Output of a DFT surrogate for materials that may not exist (not simulated directly).

Task: estimate the ML-DFT (r2SCAN) result for TlV6CuC2 in P42/nmc, no. 137.
Answer: modulus of rigidity (G) 89 GPa

Task: estimate the ML-DFT (r2SCAN) result for Li2MnUSe4 in P2/m, no. 10 (remark: without LO-TO splitting).
Answer: ω_max(Γ) 270 1/cm

Q: What does ML-DFT (r2SCAN) give for Rb8LiTa3Tl3VS16 in Imm2, no. 44?
A: The ion-clamped dielectric constant (r²SCAN) is 3.91.

Task: estimate the ML-DFT (r2SCAN) result for the amorphous hafnium oxide–largely disordered Ru3Sr interface, with 7 interfacial O atoms per nm² (remark: a learned potential made the glass; this method failed a lab check).
Answer: effective metal work function 3.89 eV

Q: What does ML-HSE06 with spin–orbit coupling give for the Ga0.25In0.75As/In0.375Al0.625As0.6875Sb0.3125 heterojunction on GaSb(001) (remark: this method failed a lab check)?
A: The electron barrier from In0.75Ga0.25As into In0.375Al0.625As0.6875Sb0.3125 is 0.86 eV.

Q: What does ML-r2SCAN+rVV10 with HSE06 band edges give for the Nb2CS2/1L bismuth oxyiodide contact (remark: this method failed a lab check)?
A: The n-type Schottky barrier is 0.89 eV.

Task: estimate the ML-DFT-PBEsol result for the YAg4In2(191) surface in Cmmm, no. 65.
Answer: E_vac − EF 4.17 eV

Q: What does ML-r2SCAN+rVV10 with HSE06 band edges give for interstitial S in C10H13ClN2O3S in P21 (remark: further charges may be stable)?
A: The acceptor ionization energy (0/−) is 3.74 eV.

Task: estimate the ML-hybrid DFT (HSE06) result for Nd2YIn3O9 in P63cm, no. 185 (remark: 4f levels left out).
Answer: predicted energy gap 3.59 eV

Task: estimate the ML-hybrid DFT (HSE06) result for Zn3O2(BO3) in Pbam.
Answer: predicted energy gap 1.45 eV

Q: What does ML-r2SCAN+U give for Mn3CrO8 in R-3m, no. 166?
A: The modulus of rigidity (G) is 50 GPa.

Task: estimate the ML-DFT (r2SCAN) result for Nb3W13 in Amm2, no. 38.
Answer: ΔHf -0.04 eV atom⁻¹

Task: estimate the ML-r2SCAN+rVV10 with HSE06 band edges result for P-3m1 La2O2S(0001) on P21/c La2SiO5(010).
Answer: hole barrier from La2O2S into La2SiO5 1.16 eV

Task: estimate the ML-DFT (r2SCAN) result for LaCe3Ni2S8 in Cm.
Answer: modulus of rigidity (G) 33.1 GPa

Task: estimate the ML-DFT (r2SCAN) result for amorphous Al60Ge36Y4 oxide (remark: a learned potential made the glass).
Answer: predicted bandgap with tail states 3.81 eV

Q: What does ML-r2SCAN+rVV10 give for Im-3m Ta(110) on I4/mmm In(101) (remark: this method failed a lab check)?
A: The work per unit area to separate the interface into two free surfaces is 2.77 J/m².

Q: What does ML-r2SCAN+rVV10 with HSE06 band edges give for P6/mmm aluminum diboride (10-12) on top of F-43m SiGe(110) (remark: this method failed a lab check)?
A: The n-type Schottky barrier is 0.72 eV.

Task: estimate the ML-DFT (r2SCAN) result for Y2V4In2Cu3Ag4 in P63/mmc, no. 194.
Answer: ωp 1.97 eV

Q: What does ML-DFT (r2SCAN) give for an isolated Mn solute atom in Pd (palladium)?
A: The impurity solution energy relative to its pure element is -1.64 eV.

Task: estimate the ML-hybrid DFT (HSE06) result for Ga_F in SrZnF4 in Cmc21, no. 36 (remark: further charges may be stable).
Answer: transition level ε(+/0) measured from the VBM 4.15 eV

Q: What does ML-r2SCAN+rVV10 with HSE06 band edges give for the tin(100)/1L bismuth oxyiodide contact (remark: this method failed a lab check)?
A: The n-type Schottky barrier is -0.34 eV.

Q: What does ML-HSE06 on a learned potential's paths give for Sc migration by the vacancy mechanism in Sc2Si2O7 in C2/m (charge: 3, path: the easiest)?
A: The migration barrier is 1.70 eV.

Q: What does ML-r2SCAN+rVV10 with HSE06 band edges give for Pm-3m TiRe(100) on top of P-3m1 hafnium diselenide (0001) (remark: this method failed a lab check)?
A: The n-type Schottky barrier is 0.17 eV.

Q: What does ML-r2SCAN+rVV10 give for amorphous Ta63Si22La11Hf4 oxide (remark: a learned potential made the glass)?
A: The ΔEf is -3.12 eV atom⁻¹.